Calculated results with some random noise added

{"compound": "IGZO", "space_group": "#10", "system": "V_{O}-H_{i} complex, ordered mixed crystal", "method": "approximate HSE06 hybrid DFT", "remark": "v_O–H_i(+3) may not be converged", "ε(3+/+) − Ev [eV]": 2.09}
{"compound": "4H-silicon carbide", "space_group": "#186", "system": "complex of substitutional fluorine on the carbon site and substitutional vanadium on the silicon site", "method": "approximate HSE06 hybrid DFT", "ε(2+/0) − Ev [eV]": 1.1}